Properties predicted by machine learning for known or invented materials.

Formula	Space group	Case	Functional	Remark	Result
CaSiN2	R-3c	interstitial N, in the growth that favours it most	ML-r2SCAN with HSE06 band edges	further charges may be stable	formation energy (EF = Eg/2) 3.23 eV
Mg2SiO4	Imma, No. 74	As interstitial	an ML model of the study of a defect (r2SCAN, against HSE06's band edges, with one trapped carrier's self-interaction removed)	further charges may be stable	formation energy of the defect with the Fermi level at mid-gap, under growth conditions that favour it 7.37 eV
Y2Po2O7	Fd-3m, No. 227	interstitial O, growth conditions most conducive to defect formation	ML-r2SCAN with HSE06 band edges	further charges may be stable	formation energy (EF = Eg/2) -0.13 eV
titanium iron phosphide (TiFe15P64)	C2, No. 5	substitutional C on the P site, growth conditions most conducive to defect formation	ML-r2SCAN with HSE06 band edges	further charges may be stable	formation energy (EF = Eg/2) 2.30 eV